In place of calculations or measurements, all entries below give a machine-learned model's estimate of what the named method would yield. Some random noise has been added.

Result for the Zr_i defect paired with Au at a site normally held by Sr at nearest-neighbour distance in SrTiO3, estimated HSE06 level, neutral-state binding energy: 5.8 eV.
Turning to substitutional C on the As site and an extra Mo atom between lattice sites in adjacent positions in the In0.5Ga0.5As, with In and Ga in alternate (001) planes (the real alloy is mostly random) lattice, the estimated HSE06 pair binding energy (energy of the isolated neutral defects minus that of the neutral pair) amounts to about 0.97 eV.
Property: segregation energy per atom (most stable interface position minus a position inside the semiconductor); system: Ga substituting for Si at the boundary between SiGe(110) and a film of V3Si (A15) (remark: an idealized interface); estimated r2SCAN value: -0.75 eV.
The table lists the estimated HSE06 pairwise binding energy for the nearest-neighbour configuration of Mn occupying one W site and one F atom adsorbed on the sheet in monolayer WS2 (remark: all defects neutral) as 2.08 eV.
Property: binding energy (energy released when two neutral defects form a neutral pair); system: P on the Si sublattice and the Be_Ge substitutional defect in adjacent positions in the SiGe lattice; estimated HSE06 value: 1.8 eV.
For an extra Ni atom between lattice sites located at the SiGe(001)/C49-TiSi2 (C49) boundary (remark: an idealized interface), the segregation energy (minimum dopant energy over interface sites minus its energy within the semiconductor) at the estimated r2SCAN level of theory is -1.75 eV.
This section concerns Sc at an interstitial site at the plane of contact between TaGe2 and Ge(110) (remark: an idealized interface), whose minimum segregation energy (interface minus semiconductor interior, at the most favourable site) in estimated r2SCAN is about -2.9 eV.
For the Mo(110)/zircon-type ScPO4(100) junction incorporating P at a dose of 1.3e15 cm^-2 (remark: not checked against measurements), estimated r2SCAN gives the relaxed film-substrate work of separation as 0.1 J/m².
In the case of Cu(111) in contact with MoO3(100) (molybdite structure) across an interface containing 8.1 atoms/nm² of Cl (remark: this method failed a lab check: a work of adhesion's change between two substrates), the relaxed adhesion energy (work per area to split the interface, minimized over which surface keeps the impurity) from estimated r2SCAN+rVV10 is about 0.4 J/m².
The estimated HSE06 value of the binding energy (energy released when two neutral defects form a neutral pair) for a pair of adjacent defects in SiGe, ordered as zinc blende (the real alloy is random) comprising N occupying one Si site and the Zr interstitial is about 2.49 eV.
For a system consisting of the vacancy-dopant cluster InAs2V in silicon, the estimated HSE06 total binding energy (neutral cluster relative to all its separate neutral parts, positive if bound) is 4.82 eV.
The entry for Sr-ended cubic perovskite-type SrMoO3(001) covered first with H impurities at 8.0e14 cm⁻² and then with Sb(0001) (remark: not checked against measurements) records the estimated r2SCAN work of separation after relaxation as 0.1 J/m².
Turning to interstitial Cl in the interfacial region of Lu/Si(111) (remark: an idealized interface), the estimated r2SCAN solute segregation energy (energy with the dopant at its preferred interface site less that with it in the semiconductor) amounts to -5.5 eV.
Estimated r2SCAN relaxed work of adhesion for Cu(111) in contact with MnP-type NiGe(111) across an interface containing 3.7e14 O atoms per square centimetre (remark: not checked against measurements): 1.62 J/m2.
At the estimated r2SCAN level, the bulk-to-interface transfer energy (dopant energy at the best interface site minus that in the semiconductor) for substitutional Sn at the Si(110) face beneath a layer of Pt2Sn3 (relaxed from COD 1522860) (remark: an idealized interface) is -0.54 eV.
The estimated r2SCAN data give the segregation energy (best interface site versus semiconductor bulk, negative values favour pile-up) for the Ni_i defect at the boundary between SiGe(110) and a film of Li (remark: an idealized interface) as about -0.50 eV.
